# Estimates from a network trained on simulations for materials that may not exist

Crystal; Space group; Functional; Result
triclinic V2Fe4Ir5Ru6Rh3; #1; ML-r2SCAN meta-GGA; average linear thermal expansion coefficient at 300 K 7.9 10⁻⁶/K
tetragonal Fe3Nb3Mo4B20 (iron niobium molybdenum boride); #123; ML-r2SCAN, quasi-harmonic to first order; mean linear thermal expansion coefficient at 300 K from r2SCAN 6.1 10⁻⁶/K
orthorhombic intermetallic Pd4Sr; #61; ML-r2SCAN meta-GGA; average linear thermal expansion coefficient at 300 K 14.0 10⁻⁶/K
hexagonal Nb3AsTe3; #176; ML-r2SCAN+rVV10, quasi-harmonic to first order; mean linear thermal expansion coefficient at 300 K from r2SCAN 9.6 10⁻⁶/K
orthorhombic intermetallic Ta7Cu21Ni7Pt3; #25; ML-r2SCAN meta-GGA; average linear thermal expansion coefficient at 300 K 10.1 10⁻⁶/K
SiGe6P2Ir8W; P63/mmc; ML-r2SCAN meta-GGA; average linear thermal expansion coefficient at 300 K 7.5 10⁻⁶/K
monoclinic intermetallic CrFeSn2; #4; ML-r2SCAN, quasi-harmonic to first order; mean linear thermal expansion coefficient at 300 K from r2SCAN 20.0 10⁻⁶/K
hexagonal intermetallic Y2Tc3Al; #194; ML-r2SCAN, quasi-harmonic to first order; mean linear thermal expansion coefficient at 300 K from r2SCAN 8.0 10⁻⁶/K